Estimates, from a fitted model

Columns: ML-estimated rigidity modulus [GPa]; ML-estimated enthalpy of formation [eV atom⁻¹]; ML-estimated average atomic volume [Å³]; ML-estimated Debye temperature θ_D [kelvin]
SrH4SO6 (C2/c) is 15.1 -1.75 10.7 343
Ti2BS is 110 -1.25 13.1 651
BClO is 8.2 -1.89 18.7 243
Sr0.98Ca0.02TiO3 (No. 221) is 111 -3.47 11.9 527
TbAl6Fe6 is 81 -0.34 14.1 499
RbAsH4C2O6 (No. 4) is 9.6 -1.19 12.0 263
Ta0.9Mo0.1C0.98 is 217 -0.68 11.0 594